Output of a DFT surrogate for possibly hypothetical materials

Crystal, Functional, Valence band offset ΔEv (positive if lower in the substrate) [eV]
P63/mmc Sc2O2S(0001) on P-4m2 AlInP2(100) [zincblende (110)], ML-r2SCAN+rVV10 with HSE06 band edges, -1.2
orthorhombic Sr2PdO3(001) deposited on rhombohedral Bi2Te2Se(0001), ML-r2SCAN+rVV10 with HSE06 band edges, 0.2